Properties predicted by machine learning for known or invented materials (not calculations)

[ML-r2SCAN+rVV10] SnPb₃Se₄ (space group R3m, rhombohedral), (Pb_Sn + Sn_Pb) defect complex, charge: 0: energy to exchange two nearby atoms = -0.13 eV
[an ML model of a dielectric-dependent hybrid with spin–orbit coupling] interface of Sr₀.₅Pb₀.₅Ti₀.₇₅Ge₀.₂₅O₃ with NaTaO₃, pseudomorphic on SrTiO₃(001) (remark: this method failed a lab check): hole barrier from the first layer into the second = 1.37 eV
[ML-HSE06 hybrid DFT] Cs2BeGa2TeS4 (space group C2), (20-1) surface, from the bulk band edges: ionization energy = 5.32 eV
[an ML model of the study of a defect (r2SCAN, against HSE06's band edges)] Ba₂ZrO₄ (space group P2₁/c, monoclinic), oxygen self-interstitial (Oᵢ) (remark: further charges may be stable): defect's formation energy in mid-gap, under the growth that favours it = 0.39 eV
[ML-r2SCAN with HSE06's shift] amorphous Ta29S34Se37 (remark: a learned potential made the glass; this method failed a lab check): predicted Tauc gap = 1.95 eV
[ML-r2SCAN+rVV10] ordered GaSb₀.₅P₀.₅ (space group I4̄2d, tetragonal), neutral gallium vacancy (V_Ga), at the Ga-rich extreme: defect formation energy = 3.10 eV
[ML-r2SCAN and r2SCAN+rVV10] CuAlSi₂TeS₅ (space group P2, monoclinic): static permittivity = 7.8
[ML-r2SCAN meta-GGA] TaAl (space group Fd3̄m, cubic), (110) facet: work function = 4.50 eV
[ML-DFT (PBEsol)] Hf₃Ti₉In₆Cu₂Se₅ (space group Pnma, orthorhombic): shear modulus = 55 GPa
[ML-HSE06 hybrid DFT] amorphous La₂₈.₁Si₅.₇Ti₄.₂O₆₂ (remark: a learned potential made the glass): predicted gap with tail states = 4.94 eV
[ML-r2SCAN with HSE06's shift] amorphous Ge₁₉Mg₁₄.₁Zr₄.₉O₆₂ (remark: a learned potential made the glass; this method failed a lab check): predicted Tauc gap = 4.67 eV
[ML-r2SCAN meta-GGA] SrCl2 (space group P4/n), (111) surface: surface energy = 0.29 J/m2